Approximate values: calculated results with some random noise added.

The short answer is that the approximate r2SCAN (+/0) thermodynamic transition level above the valence band edge for Ga on Mg's site next to N on O's site in MgO (Fm-3m) is 0.38 eV.
What does approximate r2SCAN give for the (+/0) thermodynamic transition level above the valence band edge of an O self-interstitial in ZnGaInO₄ (P2/m, an ordered alloy)? about -0.7 eV.
At the approximate HSE06 level, the (−/3−) thermodynamic transition level above the valence band edge for W on Hf's site in HfO2 (Pca21) is about 4.93 eV.
The approximate HSE06 prediction for the (2−/3−) thermodynamic transition level above the valence band edge of Be on Al's site next to a vacancy of Al in zinc-blende AlAs (F-43m) (remark: Be_Al–v_Al can rearrange into a lower defect) is 1.39 eV.
Entry for La on Hf's site next to interstitial H in HfO2 (Pca21): approximate PBE0 (+/0) thermodynamic transition level above the valence band edge = 0.5 eV.
Within approximate HSE06, the (0/−) thermodynamic transition level above the valence band edge for the F-Hf pair (F(O)–Hf(Y)) in C-type Y₂O₃ comes to 4.97 eV.
Within approximate HSE06, the (−/2−) thermodynamic transition level above the valence band edge for the Zr-Zr pair (Zr(Al)–Zr(Al)) in alpha-Al₂O₃ (R3̄c) comes to 8.13 eV.
Turning to the Hf-Hf pair (Hf(Si)–Hf(Si)) in alpha-quartz SiO₂, the approximate r2SCAN (0/−) thermodynamic transition level above the valence band edge amounts to 5.93 eV.
Within approximate PBE0, the (0/−) thermodynamic transition level above the valence band edge for Al on Hf's site next to Zr on Hf's site in HfO2 (Pca21) comes to about 1.91 eV.
As for the Mo-N pair (Mo(W)–N(S)) in tungstenite (WS₂) (P6₃/mmc), the (0/−) thermodynamic transition level above the valence band edge with approximate r2SCAN comes out at 0.16 eV.
According to approximate r2SCAN, the (0/−) thermodynamic transition level above the valence band edge for the N-H pair (N(P)–Hᵢ) in zinc-blende GaP (F4̄3m) equals about 1.5 eV.
Applied to the F-N pair (F(O)–N(O)) in cubic Y₂O₃ (Ia3̄), approximate PBE0 gives the (3+/+) thermodynamic transition level above the valence band edge as 2.4 eV.
We consider the B-vacancy pair (B(Ga)–V(As)) in zinc-blende GaAs (remark: B_Ga–v_As can rearrange into a lower defect), for which the approximate r2SCAN (3+/+) thermodynamic transition level above the valence band edge is -0.3 eV.
The (+/0) thermodynamic transition level above the valence band edge obtained with approximate HSE06 for the As-S pair (As(C)–S(C)) in C (Fd3̄m) (remark: As_C–S_C(+1) has rearranged away from the named sites; the host may rearrange around As_C–S_C(+1); As_C–S_C(0) has rearranged away from the named sites; the host may rearrange around As_C–S_C(0)) is about 2.4 eV.
